None of the values below was calculated or measured; each is a machine-learned estimate of what the named method would yield. Some random noise has been added.

Note on the 1NN complex of an adsorbed Zr atom with the As_S substitutional defect in single-layer tungsten disulfide: neutral binding energy (referenced to the two isolated neutral defects, positive if pairing is favoured) with estimated HSE06 hybrid DFT is about 2.4 eV.
At the estimated HSE06 hybrid DFT level, the binding energy (positive if they attract) (between neutral defects) for interstitial chromium paired with interstitial vanadium in antiferrodistortive SrTiO$_3$ is 2.3 eV.
For a vacancy of La next to interstitial Ni in hexagonal La2O3 (P-3m1), the binding energy (isolated defects minus complex) for neutral defects at the estimated HSE06 hybrid DFT level of theory is about 5.8 eV.
In this work, the pair binding energy (energy released on pairing) for neutral defects for Zr_i–Al_Si in zinc-blende silicon carbide at the estimated HSE06 hybrid DFT level is 4.2 eV.
At the estimated HSE06 hybrid DFT level, the pairing energy (isolated neutral defects minus neutral pair, positive if bound) for the S vacancy in the first coordination shell of Cl occupying one S site in single-layer molybdenum disulfide is 1.16 eV.
Within the estimated HSE06 hybrid DFT approximation, the pair binding strength (energy by which the neutral pair lies below its separate neutral constituents) for the Te_Se substitutional defect immediately neighbouring the O adatom in single-layer tungsten diselenide takes the value about 0.26 eV.
The binding energy (positive if they attract) (between neutral defects) for a vacancy–La defect pair (VC–LaSi) in 4H-silicon carbide, according to estimated HSE06 hybrid DFT, is about 4.5 eV.
For reference, the estimated HSE06 hybrid DFT binding energy (neutral defects, energy cost of separating the pair) for B on In's site next to Te on P's site in zinc-blende InP (F-43m) is about 0.75 eV.
For the binding energy Eb (energy cost of separating the pair) for neutral pair from neutral constituents for a molybdenum substitutional on yttrium adjacent to a silicon substitutional on yttrium (Mo_Y–Si_Y) in C-type Y₂O₃, the estimated HSE06 hybrid DFT value is about -0.2 eV.
In this work, the pair binding energy (positive means attraction) for neutral defects for a Br_O-Co_Hf pair in monoclinic HfO2 at the estimated HSE06 hybrid DFT level is about 6.1 eV.
According to estimated HSE06 hybrid DFT, the binding energy (positive if they attract) (between neutral defects) for the Cᵢ–Zrᵢ center in 3C-silicon carbide (F-43m, No. 216) equals about 2.56 eV.
For a Si_S-N_i pair in 2H-tungsten(IV) sulfide (No. 194), estimated HSE06 hybrid DFT gives the binding energy E_b (neutral defects, positive if bound) as 1.4 eV.
Going by estimated HSE06 hybrid DFT, the binding energy (energy released on pairing) for neutral pair from neutral constituents for Cl on Te's site next to N on Te's site in ZnTe (F-43m) should be about 2.3 eV.
Question: For a vacancy of N next to Y on B's site in BN (F-43m), what is the binding energy E$_{b}$ (positive = bound) for neutral defects in estimated HSE06 hybrid DFT? Answer: 4.97 eV.
What does estimated HSE06 hybrid DFT give for the binding energy (positive if they attract) (between neutral defects) of a pair made of interstitial lithium and a manganese substitutional on yttrium in cubic Y2O3? 1.1 eV.
